1. Ge$_4$SeS$_3$ (space group P$\bar{1}$, #2), S_Se + Se_S antisite pair, charge: 0: ML-r²SCAN+rVV10 close anti-site pair energy -0.05 eV
2. pyrochlore gadolinium ruthenate, Ru_Gd + Gd_Ru antisite pair, charge: 0: ML-r²SCAN close anti-site pair energy 3.09 eV
3. InY$_2$C (space group P6$_3$/mmc, #194), Y_In + In_Y antisite pair, charge: 0: ML-r²SCAN close anti-site pair energy 3.14 eV
4. C40 tantalum digermanide, Ge_Ta + Ta_Ge antisite pair, charge: 0: ML-r²SCAN close anti-site pair energy 3.93 eV